Within ML-r2SCAN+rVV10 with HSE06 band edges, the HfSiS–1L PtTe2 interface (remark: this method failed a lab check) is found to have a Schottky barrier to the conduction band of 0.82 eV.